However they are worded, all statements below give machine-learned estimates of the named method's results, not calculations or measurements. Some random noise has been added.

Question: For Au in an interstitial position neighboring an O-for-Si substitution in zinc-blende SiGe (chemically ordered alloy), what is the binding energy (positive if they attract) (between neutral defects) in estimated HSE06 hybrid DFT? Answer: 2.4 eV.
When aluminum on the Si sublattice at the boundary between Si(110) and a film of Zn (remark: an idealized interface) is treated with estimated r2SCAN meta-GGA, the bulk-to-interface segregation energy is -1.4 eV.
Question: For a substitutional Re atom paired with a substitutional Cr atom (ReGe–CrGe) in germanium, what is the pairing energy (neutral defects, > 0 is attractive) in estimated HSE06 hybrid DFT? Answer: 1.7 eV.
The predicted interface segregation energy (lowest-energy interface site minus semiconductor bulk site) for a single indium atom replacing Si at the interface between Y3Ge5 and Si(111) (remark: an idealized interface), using estimated r2SCAN meta-GGA, is -0.7 eV.
Modelling the dopant-decorated vacancy PBe3V in Si with estimated HSE06 hybrid DFT, one finds that the overall cluster binding energy (all species neutral, positive when more stable than the fully separated parts) is about 6.24 eV.
Q: What is the estimated HSE06 hybrid DFT binding energy (positive if they attract) (between neutral defects) for the (C$_{\mathrm{P}}$ + Mn$_{\mathrm{Ga}}$) complex in zincblende GaP (F$\bar{4}$3m)? A: about 0.25 eV.
Entry for the Co(0001)/HfO2(001) (tetragonal zirconia structure) stack with fluorine impurities at 4.7e14 cm⁻² between the layers (remark: not checked against measurements): estimated r2SCAN meta-GGA film-substrate work of separation (including relaxation, with the impurity remaining on the surface where it is more stable) = about 1.4 J/m².
Estimated r2SCAN meta-GGA puts the work of separation after relaxation for YF3(010) (β-YF3 type) coated with TiAl(101), with fluorine at an areal density of 13.6 nm^-2 at the boundary (remark: not checked against measurements) at 0.1 J/m².
The short answer is that the estimated r2SCAN meta-GGA segregation energy for an interstitial sulfur atom at an interface site in the a-Al2Mg2O5/Si(100) stack (remark: an idealized interface; a learned potential made the glass) is about -1.65 eV.
Result for Os(0001) on GeO2(110) (rutile structure) with 8.4 atoms of chlorine per square nanometre trapped beneath the film (remark: not checked against measurements), estimated r2SCAN meta-GGA level, work of separation (relaxed separated slabs minus the joined interface, per unit area, with the impurity on its preferred side): 0.00 J/m².
Note that the estimated r2SCAN meta-GGA relaxed separation work (lower of the values for leaving the impurity on the film or on the substrate) for the RuAl(110)/Sr-terminated SrHfO3(101) (orthorhombic perovskite type) interface after the addition of hydrogen at a dose of 1.4e15 cm^-2 (remark: not checked against measurements) is about 0.6 J/m².
The value we adopt for the estimated HSE06 hybrid DFT binding energy (positive if they attract) (between neutral defects) of a nearest-neighbor S_{O}–In_{Sc} pair in C-type Sc2O3 is 0.7 eV.
The binding energy of the complex for neutral defects (energy released on pairing) obtained with estimated HSE06 hybrid DFT for a defect pair of a Ca dopant on a Si site and interstitial Cu in zinc-blende SiGe (F-43m, #216, an ordered alloy) is 2.23 eV.
